Estimates for ideal, clean interfaces

With estimated r2SCAN+rVV10, we obtain for PtO2 (110) [Pnnm]/Ar (111) [Fm-3m] a W_sep of 0.2 J m⁻².
With estimated r2SCAN+rVV10, we obtain for BaAg2 (112) [Imma]/Re (10-10) [P63/mmc] a W_sep of 2.4 J m⁻².
With estimated r2SCAN+rVV10, we obtain for ZrRu (100) [Pm-3m]/K2PtCl6 (110) [Fm-3m] (remark: this method failed a lab check: work of separation) a W_sep of 2.5 J m⁻².
Calculations on a Nb (110)/B-terminated rhombohedral MoB2-type MoB2 (0001) stack with estimated r2SCAN+rVV10 (remark: this method has passed no lab check, and failed one on pairs that react) yield a W_sep of 5.8 J m⁻².
With estimated r2SCAN+rVV10, we obtain for P63/mmc Ho(0001) on R-3m PdCoO2(0001) a W_sep of 5.9 J m⁻².
With estimated r2SCAN+rVV10, we obtain for TbZn (111) [Pm-3m]/ZrRu (100) [Pm-3m] a W_sep of 4 J m⁻².
With estimated r2SCAN+rVV10, we obtain for Ni3Si (100) [Pm-3m]/CuAl2 (110) [I4/mcm] a W_sep of 4.7 J m⁻².
With estimated r2SCAN+rVV10, we obtain for Fm-3m Au(111) on Fd-3m Si(110) (remark: this method failed a lab check: work of separation) a W_sep of 2.5 J m⁻².
Calculations on V5Si3 (100) [I4/mcm]/Ti2N (111) [P42/mnm] with estimated r2SCAN+rVV10 yield a W_sep of 4.2 J m⁻².
Calculations on TaSb2 (20-1) [C2/m]/PbS (110) [Fm-3m] with estimated r2SCAN+rVV10 (remark: this method failed a lab check: work of separation) yield a W_sep of 0.6 J m⁻².
Calculations on Cmcm VB(010) on Fm-3m Li2S(110) with estimated r2SCAN+rVV10 (remark: this method failed a lab check: work of separation) yield a W_sep of 1.4 J m⁻².
With estimated r2SCAN+rVV10, we obtain for Pm-3m FeCo(110) on R-3m BaSiF6(11-20) (remark: this method failed a lab check: work of separation) a W_sep of 0.5 J m⁻².
Calculations on PdCoO2 (01-15) [R-3m]/HgPo (110) [Fm-3m] with estimated r2SCAN+rVV10 yield a W_sep of 1.9 J m⁻².
Calculations on ZnTe (100) [F-43m]/ScPdSb (110) [F-43m] with estimated r2SCAN+rVV10 yield a W_sep of 0.9 J m⁻².
With estimated r2SCAN+rVV10, we obtain for Fm-3m RbF(100) on Pnma LaLuO3(100) a W_sep of 0.6 J m⁻².
With estimated r2SCAN+rVV10, we obtain for TaNi2 (110) [I4/mmm]/SrPd2 (100) [Fd-3m] a W_sep of 2.9 J m⁻².
With estimated r2SCAN+rVV10, we obtain for Mo3Ga (100) [Pm-3n]/TaSi2 (10-10) [P6422] a W_sep of 5.1 J m⁻².
With estimated r2SCAN+rVV10, we obtain for Pt2Si (101) [I4/mmm]/KO (111) [Cmce] (remark: this method failed a lab check: work of separation) a W_sep of 0.7 J m⁻².
Calculations on PrB6 (111) [Pm-3m]/TiRu (110) [Pm-3m] with estimated r2SCAN+rVV10 yield a W_sep of 3.2 J m⁻².
With estimated r2SCAN+rVV10, we obtain for AgInTe2 (110) [I-42d]/ZnS (110) [F-43m] a W_sep of 0.3 J m⁻².
With estimated r2SCAN+rVV10, we obtain for Zn2SnO4 (100) [Imma] [spinel (110)]/BeS (110) [F-43m] a W_sep of 1.5 J m⁻².
With estimated r2SCAN+rVV10, we obtain for YSi2 (10-10) [P6/mmm]/Ru5Si3 (010) [Pbam] a W_sep of 4 J m⁻².
With estimated r2SCAN+rVV10, we obtain for Ag (110) [Fm-3m]/PtTe2 (0001) [P-3m1] a W_sep of 1.1 J m⁻².
With estimated r2SCAN+rVV10, we obtain for Ag (110) [Fm-3m]/AgCl (100) [Fm-3m] (remark: this method failed a lab check: work of separation) a W_sep of 1.2 J m⁻².
With estimated r2SCAN+rVV10, we obtain for LaMg (100) [Pm-3m]/TaSi2 (10-10) [P6422] a W_sep of 3.3 J m⁻².
Calculations on HfSi (110) [Pnma]/Cu (111) [Fm-3m] with estimated r2SCAN+rVV10 yield a W_sep of 2.8 J m⁻².
Calculations on YNi2 (100) [Fd-3m]/V2C (110) [Pbcn] with estimated r2SCAN+rVV10 yield a W_sep of 3.8 J m⁻².
Calculations on an Au (111)/valentinite-type Sb2O3 (100) stack with estimated r2SCAN+rVV10 (remark: this method failed a lab check: a work of adhesion's change between two substrates) yield a W_sep of 0.6 J m⁻².
With estimated r2SCAN+rVV10, we obtain for P4/mbm YB4(110) on Pbam Ru5Si3(010) a W_sep of 4.1 J m⁻².
Calculations on C2/c GdNbO4(110) on I4/mmm Ca2ZnN2(110) with estimated r2SCAN+rVV10 yield a W_sep of 1.4 J m⁻².
Calculations on WN (0001) [P-6m2]/Ni2In3 (10-10) [P-3m1] with estimated r2SCAN+rVV10 yield a W_sep of 3.9 J m⁻².
Calculations on Co (100) [Fm-3m]/YPt3 (111) [Pm-3m] with estimated r2SCAN+rVV10 yield a W_sep of 3.4 J m⁻².